Machine-learning estimates, not calculations

[ML-estimated r2SCAN+rVV10] P6/mmm LaCu2 (10-10) grown on Pm-3m YAg (111): work of separation = 2.86 J/m²
[ML-estimated r2SCAN+rVV10] P4/mmm MnIr (112) grown on Fm-3m Pt (100): work of separation = 4.77 J/m²
[ML-estimated r2SCAN+rVV10] P-43n Ag3PO4 (110) grown on F-43m InP (110): work of separation = 1.17 J/m²
[ML-estimated r2SCAN+rVV10] Fm-3m Ag(100) on I-42d AgGaSe2(103) (remark: this method failed a lab check: work of separation): work of separation = 1.07 J/m²
[ML-estimated r2SCAN+rVV10] C2/m Ti8Se3 (001) grown on Fd-3m Si (111) (remark: this method failed a lab check: work of separation): work of separation = 2.86 J/m²
[ML-estimated r2SCAN+rVV10] Pm-3m FeNi3 (111) grown on P6_3/mmc BN (0001) (remark: this method failed a lab check: work of separation): work of separation = 1.12 J/m²
[ML-estimated r2SCAN+rVV10] Fm-3m Al (111) grown on P4/mmm FePd (101): work of separation = 3.32 J/m²
[ML-estimated r2SCAN+rVV10] Ce (111) coating on Si-terminated 312 MAX-type Ti3SiC2 (0001) (remark: this method has passed no lab check, and failed one on pairs that react): work of separation = 3.34 J/m²